A machine-learned model estimated all of the following values to approximate the stated functional; they are not calculations or measurements. Some random noise has been added.

According to surrogate r2SCAN, the segregation energy per dopant atom for the Au interstitial at the junction of Ni2Ge and Ge(001) (remark: an idealized interface) equals about -2.14 eV.
In this work, the interfacial segregation energy for one Ta atom in an interstitial position at the buried interface of Re-covered Si(111) (remark: an idealized interface) at the surrogate r2SCAN level is -1.46 eV.
Q: What is the surrogate r2SCAN segregation energy (best interface site versus semiconductor bulk, negative values favour pile-up) for a single C interstitial placed at the ZrRh3-on-Si(001) interface (remark: an idealized interface)? A: -2.2 eV.
In the case of Cu at an interstitial site at the interface of WGe2 on Si(111) (remark: an idealized interface), the dopant segregation energy (best interface site relative to the semiconductor interior, negative if the interface is preferred) from surrogate r2SCAN is -1.2 eV.
Question: For substitutional Sb on the Si site placed at the BeAu-on-Si(111) interface (remark: an idealized interface), what is the interface segregation energy (lowest-energy interface site minus semiconductor bulk site) in surrogate r2SCAN? Answer: -0.3 eV.
With exchange and correlation described by surrogate r2SCAN, the segregation energy per atom (most stable interface position minus a position inside the semiconductor) for a single Ta interstitial in the interfacial region of Pd2Ga/Si(110) (remark: an idealized interface) is -2.53 eV.
In this work, the segregation energy for the NbIr (relaxed from COD 2310164)/Si(110) heterointerface hosting a substitutional B atom (remark: an idealized interface) at the surrogate r2SCAN level is -0.6 eV.
This section concerns In substituting for Si at the ScRh3 (relaxed from COD 2310176)/Si(001) interface (remark: an idealized interface), whose best-site segregation energy in surrogate r2SCAN is -1.7 eV.
We consider Al on a host lattice site at the plane of contact between Au and Ge(001) (remark: an idealized interface), for which the surrogate r2SCAN solute segregation energy (energy with the dopant at its preferred interface site less that with it in the semiconductor) is -0.6 eV.
